Estimates from a network trained on simulations for known or invented materials (not first-principles results).

Q: What does ML-r²SCAN give for Ni9Co (space group P2_1, #4)?
A: The min. plasma freq. is 5.87 eV.